Estimates for ideal, clean interfaces

At the estimated r2SCAN+rVV10 level, cubic BaF₂ (110) grown on orthorhombic SrTa₂O₆ (001) shows an interfacial work of separation of 0.8 J/m^2.

At the estimated r2SCAN+rVV10 level, hexagonal Hf₅Si₃ (0001) grown on monoclinic Ca₃WO₆ (001) (remark: this method failed a lab check: work of separation) shows an interfacial work of separation of 2.06 J/m^2.